Surrogate-model predictions.

triclinic Cs8PdI6 (P-1)
functional: ML-r2SCAN meta-GGA
electronic permittivity by r2SCAN: 3.28

a-Al0.86Si0.14O1.367N0.135
functional: ML-r²SCAN with HSE06's shift
remark: a learned potential made the glass; this method failed a lab check
predicted Tauc gap: 5.41 eV